Machine-learning estimates, not calculations

formula & system & functional & migration barrier [eV] \\
\hline
bixbyite Y$_{2}$O$_{3}$ & Hf hopping between interstitial positions, net charge +4 & ML-predicted HSE06 & 1.97 \\